Ba7Zr(BO3)6 in R-3, N dopant on an O site (N_O) | ML-r²SCAN with HSE06 band edges (remark: further charges may be stable) | (-1/0) defect level below the bottom of the conduction band 3.58 eV
ordered LiGa0.5Al0.5Te2 in I-4, Li vacancy defect (Vac_Li) | ML-r²SCAN+rVV10 with HSE06 band edges (remark: further charges may be stable) | (-1/0) defect level below the bottom of the conduction band 2.28 eV
ordered ZnTe0.5Se0.5 in Cm, Li dopant on a Zn site (Li_Zn) | ML-DD-RSH-CAM (remark: further charges may be stable) | (-1/0) defect level below the bottom of the conduction band 2.15 eV
krieselite (Al2GeO4F2), N dopant on an O site (N_O) | ML-DD-RSH-CAM (remark: further charges may be stable) | (-1/0) defect level below the bottom of the conduction band 3.81 eV
BaCO3 in Pnma, N on O's site | ML-HSE (remark: further charges may be stable) | (-1/0) defect level below the bottom of the conduction band 3.25 eV
ordered In0.5Al0.5As in P-4m2, Be dopant on an Al site (Be_Al) | ML-HSE (remark: further charges may be stable) | (-1/0) defect level below the bottom of the conduction band 1.52 eV
RbTlBeCl4 in P21/m, Cl vacancy defect (Vac_Cl) | ML-HSE (remark: further charges may be stable) | (-1/0) defect level below the bottom of the conduction band 1.16 eV
ordered Mg0.5Hg0.5SnAs2 in I-4, C dopant on an As site (C_As) | ML-DD-RSH-CAM (remark: further charges may be stable) | (-1/0) defect level below the bottom of the conduction band 0.43 eV
BaNbSbO6 in P-31c, N dopant on an O site (N_O) | ML-DD-RSH-CAM (remark: further charges may be stable) | (-1/0) defect level below the bottom of the conduction band 2.65 eV
RhSnS in P21/c, N dopant on a S site (N_S) | ML-HSE (remark: further charges may be stable) | (-1/0) defect level below the bottom of the conduction band 0.40 eV
WO3 in P21/m, N on O's site | ML-HSE (remark: further charges may be stable) | (-1/0) defect level below the bottom of the conduction band 1.36 eV
CuP2Se in Pbca, C dopant on a Se site (C_Se) | ML-HSE (remark: further charges may be stable) | (-1/0) defect level below the bottom of the conduction band 0.67 eV
germanium disulfide in P21/c, N dopant on a Ge site (N_Ge) | ML-DD-RSH-CAM (remark: further charges may be stable) | (-1/0) defect level below the bottom of the conduction band 2.02 eV
ScPSe3S in P-1, F dopant on a Se site (F_Se) | ML-r²SCAN+rVV10 with HSE06 band edges (remark: further charges may be stable) | (-1/0) defect level below the bottom of the conduction band 0.87 eV
ordered AgAlTe0.5Se1.5 in C2, Fe dopant on an Al site (Fe_Al) | ML-HSE (remark: further charges may be stable) | (-1/0) defect level below the bottom of the conduction band 1.26 eV
La4Al2O9 in P21/c, Eu dopant on a La site (Eu_La) | ML-r²SCAN with HSE06 band edges (remark: further charges may be stable) | (-1/0) defect level below the bottom of the conduction band 2.00 eV